Estimated by a model fitted to DFT

m-ZrO2, substitutional calcium on the zirconium sublattice next to substitutional manganese on the zirconium sublattice | ML-predicted HSE06 (remark: shallow levels aren't counted) | charge transition level (+2/+1) below the conduction band minimum: 4.73 eV
α-Al2O3, Te on the O sublattice and the Al_O substitutional defect on neighbouring sites | surrogate HSE06 (remark: shallow levels aren't counted) | transition level below conduction band (-1/-3): 0.04 eV
4H-SiC (space group P63mc), B_Si-O_Si complex | ML-HSE06 (remark: shallow levels aren't counted) | transition level below conduction band (0/-1): 1.32 eV
monoclinic HfO2, C_O-Ni_Hf pair | estimated HSE06 (remark: shallow levels aren't counted) | 0/-1 level below the conduction band minimum: 1.96 eV